Machine-learning estimates, not calculations

I4/mcm Mo5Si3(101) on Pbcn W2C(010) was studied in ML-predicted r²SCAN+rVV10, where its ideal work of separation (W_sep) equals 5.58 J m⁻².
Within ML-predicted r²SCAN+rVV10, AlF3(01-12) covered by hexagonal CdS(11-20) is found to have an ideal work of separation (W_sep) of 0.87 J m⁻².
Within ML-predicted r²SCAN+rVV10, Nb2Se(001) covered by TiC(100) is found to have an ideal work of separation (W_sep) of 1.34 J m⁻².
Within ML-predicted r²SCAN+rVV10, Fm-3m Cu(100) on R-3m NaLuS2(0001) (remark: this method failed a lab check: work of separation) is found to have an ideal work of separation (W_sep) of 0.49 J m⁻².
AlO2H(100) covered by TiN(100) was studied in ML-predicted r²SCAN+rVV10 (remark: this method failed a lab check: work of separation), where its ideal work of separation (W_sep) equals 0.47 J m⁻².
Within ML-predicted r²SCAN+rVV10, Sc(0001)/N-ended TaN(10−12) (tungsten carbide type) (remark: this method has passed no lab check, and failed one on pairs that react) is found to have a separation work of 4.18 J m⁻².
Within ML-predicted r²SCAN+rVV10, La2Si2O7(001) covered by K2Pt(111) is found to have an ideal work of separation (W_sep) of 1.12 J m⁻².
Within ML-predicted r²SCAN+rVV10, YOF(0001) covered by HoHg(110) (remark: this method failed a lab check: work of separation) is found to have an ideal work of separation (W_sep) of 0.78 J m⁻².
YCuS2(001) covered by TiB2(0001) was studied in ML-predicted r²SCAN+rVV10 (remark: this method failed a lab check: work of separation), where its ideal work of separation (W_sep) equals 2.59 J m⁻².
P-6m2 MoC(10-10) on Fm-3m Pb(111) was studied in ML-predicted r²SCAN+rVV10, where its ideal work of separation (W_sep) equals 1.84 J m⁻².
P4/mmm FePt(001) on I4/mmm WSi2(001) was studied in ML-predicted r²SCAN+rVV10, where its ideal work of separation (W_sep) equals 4.43 J m⁻².
Within ML-predicted r²SCAN+rVV10, MgTe2O5(010) covered by CoAl(111) (remark: this method failed a lab check: work of separation) is found to have an ideal work of separation (W_sep) of 1.59 J m⁻².